Estimates, from a fitted model

For each compound: ML-estimated mean atomic volume [Å³]; ML-estimated energy of formation [eV/atom]; ML-estimated thermal conductivity [W/(m K)]; ML-estimated Debye temperature θ_D [kelvin]; ML-estimated melting point [K]
Rb2Si2S5 27.8 -1.23 1.11 193 860
MgH₅C₅POCl₂ 14.17 -0.46 1.91 247 510
K₂CdH₄(TeO₅)₂ 12.48 -1.37 1.30 317 930
Ce₃BCCl₃ 21.7 -1.74 2.89 270 1700
LiAg₂Ga (Fm-3m) 15.76 -0.19 102 224 960
Ti0.08Ca1.92CoReO6 11.42 -2.39 2.78 454 1600
VF₇CuSb₅O₅S 15.83 -1.94 1.20 253 840
CeAl5Sb 21.5 -0.42 17.1 340 1400
GaH₄C₇I₄OF 19.93 -0.32 1.79 154 570
VH₅FeC₂O₃ 10.11 -0.81 2.70 404 770
Nd3MgCdCo3S11 20.7 -1.40 1.32 300 1400
Cs₃La₂Br₉ (R-3c) 38.5 -2.25 0.490 131 1000
La₄Co₂O₉ 14.09 -2.98 2.58 385 2100
MnNi4Cd3 14.52 -0.08 40.4 262 1200
Pr₃Sb₅Se 28.0 -1.18 7.1 223 1600
Se0.97As1.95Sb0.05 (I4/mcm) 24.2 -0.08 1.47 221 730
Rb₃Mn₂As₃Cl₁₆ 28.5 -1.32 0.80 163 570
GdPdP 18.80 -1.35 8.8 278 1800
Sc1.95Zr0.05RuSi2 16.86 -0.93 4.83 458 2000
Ce2CrN3 (Immm) 13.49 -1.56 4.24 427 2100
CuZnO4S4Cl4 20.1 -0.96 1.46 220 540
SnGe₂PdSe₂S₅ 24.7 -0.42 2.02 197 880
TiLi₈Te₆ (Pna2₁) 24.8 -1.03 1.18 203 1000
Rb4Zr2NbV9O31 16.67 -2.61 1.92 325 1400
Sm4Ga14Co 18.93 -0.53 24.4 318 1200
CdCo2Se4 19.77 -0.43 2.29 254 1200
CrSb₂C₄O₄F₁₂ (Pna2₁) 15.63 -1.86 1.29 206 450
NaB2Ag3Te5 (Cmcm) 26.5 -0.10 0.55 134 800
KMn₄BiO₉ 11.99 -1.90 2.12 398 1600
BaCa₂Dy₂Si₄O₁₄ 13.44 -3.50 2.09 478 1900
Rb₂IF₃ 24.1 -2.27 0.81 170 650
YAlCu₂ 16.87 -0.40 27.7 308 1300